Estimated by a model fitted to DFT

surrogate r2SCAN+rVV10 run on Cu3Au(110) grown on MgS(100) (remark: this method failed a lab check: work of separation) finished: work of separation = 1.3 J/m²
surrogate r2SCAN+rVV10 run on Pd(111)/tetragonal zirconia-type HfO2(001) interface (remark: this method failed a lab check: a work of adhesion's change between two substrates) finished: work of separation = 1.3 J/m²
surrogate r2SCAN+rVV10 run on Cu(110) grown on Ti3O(0001) finished: work of separation = 4.1 J/m²
surrogate r2SCAN+rVV10 run on Pm-3m ThRh3(111) on I4/mmm In(001) finished: work of separation = 2.9 J/m²
surrogate r2SCAN+rVV10 run on Fm-3m LaSe(100) on F-43m TaRuSb(110) (remark: this method failed a lab check: work of separation) finished: work of separation = 1.9 J/m²
surrogate r2SCAN+rVV10 run on TiAl(101) grown on YCu5(10-10) finished: work of separation = 3 J/m²
surrogate r2SCAN+rVV10 run on MgGeO3(11-1) grown on MgBr2(0001) finished: work of separation = 0.3 J/m²
surrogate r2SCAN+rVV10 run on hexagonal NbN(10-11) grown on MgB4(100) (remark: this method failed a lab check: work of separation) finished: work of separation = 3 J/m²